Gd3AsC [Pm-3m] was studied in ML-r²SCAN, where its F$_{vib}$(1000 K) equals -440 meV atom⁻¹. SrMn2Ba [Cmcm] was studied in ML-r²SCAN, where its universal elastic anisotropy index equals 0.7. Cu$_3$Co$_3$Se$_8$ [R$\bar{3}$m] was studied in ML-r²SCAN, where its Fermi-level spin polarization magnitude equals 7 %. Ge4Pd4Sn3 [C2/c] was studied in ML-r²SCAN, where its predicted E$_{gap}$ with SO coupling equals 0.0 eV. Ca$_2$CuRu [P2$_1$/m] was studied in ML-r²SCAN, where its ε$_2$^inter(1.25 eV) equals 20. Within ML-r²SCAN, ZrPt$_6$Ge$_4$ [P$\bar{6}$m2] is found to have a colour parameter L* of 76. Mg2Sb3Pd10Pt2 [P4/mmm] was studied in ML-r²SCAN, where its single-crystal elastic constant C33 equals 195 GPa. Within ML-r²SCAN, PbYO(BO$_3$) [Pnma] is found to have a highest longitudinal-optic mode frequency at the Brillouin zone centre of 1346 cm^-1. Within ML-r²SCAN, BaW$_4$O$_{13}$ [C2/c] is found to have a F$_{vib}$(1000 K) of -220 meV atom⁻¹. LiU2V4As3H2O25 [P21/c] was studied in ML-r2SCAN shifted to the HSE06 gap, where its refractive index at a wavelength of 589 nm equals 2.0. Within ML-r²SCAN, Pb2US3 [P-3m1] is found to have a transverse sound velocity of 1.7 km s⁻¹. Within ML-r²SCAN, Al4WMo3 [Pmmm] is found to have a transport spin polarization P$_t$ of 2 %.